Estimates, from a fitted model

Columns: ML-estimated bulk modulus [GPa]; ML-estimated atomic volume [Å³]; ML-estimated enthalpy of formation [eV/atom]; ML-estimated room-temperature thermal conductivity [W/(m K)]
SGe2: 34.2, 21, -0.24, 4.50
ZrRhAs: 175, 16.3, -1.13, 6.2
Sm2MnFeO6: 163, 11.7, -2.90, 2.72
Ca0.9Nb0.1: 19.6, 41, 0.01, 15.9
Eu6Ho6Er3Sb5O24: 101, 15.7, -3.17, 1.87
Gd0.1Cu0.9: 115, 13.7, -0.10, 57
Zn3Ga2Ge3S12: 45.8, 21, -0.80, 2.33
FeIr3Se7: 98, 19.0, -0.41, 2.78
TiCrSe3: 54, 20, -1.02, 1.83
Mn0.89Ni0.11: 102, 12.8, -0.09, 11.6
Li3As7: 30.3, 22, -0.34, 2.33
Y2Tm3ZrTa3S17: 56, 22, -1.74, 1.19
Ti3As: 129, 16.1, -0.71, 5.1
MoSiO4: 168, 10.4, -2.51, 9.6
Eu4S7: 76, 22, -2.04, 1.94
Cr(BO2)3: 153, 8.7, -2.59, 12.0